The numbers that follow are not calculations or measurements: all are machine-learned estimates of what the specified method would give. Some random noise has been added.

The surrogate r2SCAN number for the solute segregation energy (energy with the dopant at its preferred interface site less that with it in the semiconductor) of interstitial Ag at the Si(110) face beneath a layer of BaGe6 (remark: an idealized interface) is about -2.9 eV.
System: a substitutional In atom located at the Ge(111)/Mo3Si (A15) boundary (remark: an idealized interface); functional: surrogate r2SCAN; segregation energy per atom (most stable interface position minus a position inside the semiconductor): -0.53 eV.
As for an interstitial F atom at the interface of Si(001) with an overlayer of amorphous Ta0.7Ga0.3O2.2 (remark: an idealized interface; a learned potential made the glass), the segregation energy (negative when the best interface site is more stable than a site inside the semiconductor) with surrogate r2SCAN comes out at about -0.66 eV.
The surrogate r2SCAN result for the solute segregation energy (energy with the dopant at its preferred interface site less that with it in the semiconductor) of ErSb (rock salt) on SiGe(110) with one Al atom in an interstitial position at the interface (remark: an idealized interface) is about -3.32 eV.
According to surrogate r2SCAN, the interface segregation energy (lowest-energy interface site minus semiconductor bulk site) for S occupying one Si site sitting between the Pd2B (relaxed from COD 1511294) film and the Si(001) surface (remark: an idealized interface) equals -2.2 eV.
Checked the surrogate r2SCAN solute segregation energy (energy with the dopant at its preferred interface site less that with it in the semiconductor) for Bi substituting for Ge at the interface of WSi2 on Ge(110) (remark: an idealized interface) and got -1.6 eV.
Property: segregation energy (negative when the best interface site is more stable than a site inside the semiconductor); system: the Co_i defect at the junction of PtGe2 (CaCl2 type) and Si(001) (remark: an idealized interface); surrogate r2SCAN value: -1.8 eV.
For the segregation energy (minimum dopant energy over interface sites minus its energy within the semiconductor) of an extra N atom between lattice sites at the Ge(001) face beneath a layer of amorphous Al2Si2O7 (remark: an idealized interface; a learned potential made the glass), surrogate r2SCAN yields -0.8 eV.
Surrogate r2SCAN interface segregation energy for the VCoSi/Si(111) heterointerface hosting substitutional Ga (remark: an idealized interface): about -0.76 eV.
Method: surrogate r2SCAN; property: energy of segregation (dopant at the optimal interface site minus dopant in the semiconductor); structure: Be on a host lattice site sitting between the Sn film and the Si(001) surface (remark: an idealized interface); value: -1.4 eV.
The value we adopt for the surrogate r2SCAN segregation energy (dopant energy at the best interface site minus that inside the semiconductor) of an extra Mo atom between lattice sites where ZrRh3 meets Si(001) (remark: an idealized interface) is about -1.7 eV.
The surrogate r2SCAN prediction for the best-site segregation energy of an extra N atom between lattice sites sitting between the CoAl film and the Si(001) surface (remark: an idealized interface) is -3.7 eV.
Method: surrogate r2SCAN; property: interfacial segregation energy; structure: an interface between C49-TiSi2 and SiGe(110) containing Cl at an interstitial site (remark: an idealized interface); value: -2.2 eV.
Surrogate r2SCAN predicts the segregation energy per atom (most stable interface position minus a position inside the semiconductor) for a single Na interstitial at the interface between amorphous Y0.8Ta0.2O1.7 and SiGe3(001) (remark: an idealized interface; a learned potential made the glass) to be -2.36 eV.
The predicted interface segregation energy (lowest-energy interface site minus semiconductor bulk site) for an interstitial N atom at an interface site in the TaGe2/Si(001) stack (remark: an idealized interface), using surrogate r2SCAN, is -2.0 eV.
For one N atom in place of a host Si atom located at the Si(110)/NiSi2 (fluorite type) boundary (remark: an idealized interface), the surrogate r2SCAN interface segregation energy is -1.65 eV.
